A fitted model's guesses for known or invented materials.

Crystal; Space group; Case; Functional; Remark; Result
BeB2O4; C2; -; ML-r²SCAN; -; Fröhlich polaron coupling constant for holes 2.63
BaMoAs2; I-42d; -; ML-r2SCAN+rVV10; -; Fermi-level spin polarization magnitude 44.3 %
ThHfAu2; R-3m; -; ML-r²SCAN; -; crystallographic density D_x 14.8 g/cm3
Ag2GaBTe4; I-4; Sr substitutional on Ag, Δμ at the growth limit of lowest defect ΔH_f; ML-r2SCAN+rVV10 with HSE06 band edges; further charges may be stable; defect formation energy of the 0 charge state for E_F at the valence band edge 2.92 eV
Zr18TiNb2B3; P-3m1; -; ML-r²SCAN; -; E_coh 5.89 eV/atom
LaY2Pd3Pt9; I4mm; -; ML-r²SCAN; -; E_coh 5.93 eV/atom
ordered Ca0.5Sr0.5Al; P4/mmm; -; ML-r²SCAN; -; smallest principal Drude plasma energy ħω_p 4.51 eV
AgTe3I; Pmna; -; ML-r2SCAN+rVV10 and r2SCAN; -; hole polaron stabilization energy 13.6 meV
MgVTe3Se; P4mm; -; ML-r2SCAN+rVV10; -; spin polarisation P(E_F) 33 %
GaSiCN; P3m1; evaluated at temperature T = 300 K; ML-r²SCAN; -; lattice heat conductivity 175 W m⁻¹ K⁻¹
LaPdGe; P63/mmc; -; ML-r²SCAN; -; mean atomic volume 23.1 Å³ per atom
La2CuIn; P4/mmm; -; ML-r²SCAN; -; wavelength of the dip in reflectivity 632 nm
CdAl2Cl8; C2/c; -; ML-HSE; -; clamped-ion polarisability 25.0 Å³ per formula unit
Ba4Cu3ScO9; Pm-3n; -; ML-r²SCAN; -; imaginary part of the interband dielectric function at 1.25 eV 1.18
TiPdIrSn; F-43m; -; ML-r²SCAN; -; bare conduction-electron plasma energy E_p 3.68 eV
Fm-3m ZrO2(110) on I-42d AgAlS2(101); -; -; ML-r2SCAN+rVV10; -; shortest interfacial contact distance 1.71 Å
Ba3P4 (110)/Sr4As2O (101) interface; -; -; ML-r2SCAN+rVV10 with HSE06 band edges; -; conduction band offset E_c(Ba3P4) − E_c(Sr4As2O) -0.55 eV
SnCrTi(PO4)3; R3c; -; ML-r2SCAN+U shifted to the HSE06 gap; -; RI at 589 nm (polarization ⊥ c) 1.82
K3PuScAg2S6; P1; -; ML-r²SCAN; -; vibrational free energy at 600 K -179 meV atom⁻¹
MnMo2Pt3(PO4)6; P1; -; ML-HSE; -; predicted minimum direct energy gap 1.26 eV
Ni(001) on Al-ended AlB2(0001) (aluminium diboride structure); -; -; ML-r2SCAN+rVV10; this method failed a lab check; equilibrium contact angle 59 deg
CaVO3Cl; P4/nmm; -; ML-r²SCAN; -; mean atomic volume 15.0 Å³ per atom
HfMnCu4Zn2; P-3m1; -; ML-r²SCAN; -; magnetization M 0.001 Bohr magnetons per atom
KH2Br3; C2/c; -; ML-r²SCAN; -; mean atomic volume 27.5 Å³ per atom
NaCu2OsO6; Fm-3m; -; ML-r²SCAN; -; B/G ratio 2.36
GaAgGeAs2Pd; P21/c; -; ML-r²SCAN; -; elastic stiffness constant C33 125 GPa
Ag4HfSe4; I-42m; evaluated at temperature T = 300 K; ML-r2SCAN+rVV10; -; frequency below which phonons contribute 90% of κ_L 73.3 1/cm
CaSb2O6; Pcca; -; ML-r2SCAN+U and HSE06; -; total infrared absorption intensity 5915 km/mol
Sr5Ga2O4; Cmce; -; ML-r²SCAN; -; tensile modulus 91 GPa
ZrTaSi6; P4/mmm; -; ML-r²SCAN; -; real permittivity ε′ at 633 nm 13.1
InGeCN; P3m1; -; ML-DD-r2SCANH; -; difference between the lowest direct and fundamental band gaps (E_dir − E_g) in DD-r2SCANH 0.017 eV
BaAgLaSe2S; Cmcm; -; ML-r²SCAN; -; electron effective mass m_e* along the c direction 1.15 m0